Values estimated by a neural network for materials that may not exist (not first-principles results).

ML-r²SCAN+rVV10 run on C3H6N2O4 [P21/c, monoclinic] finished: distance to the next conduction band = 0.00 eV
ML-r2SCAN run on SrAu2O4 [I41/a, tetragonal] finished: distance to the next conduction band = 0.30 eV
ML-r2SCAN run on KSbSe3 [Fd-3m] finished: distance to the next conduction band = 0.17 eV
ML-r²SCAN+rVV10 run on BaMgOSe [Pca21] finished: distance to the next conduction band = 0.36 eV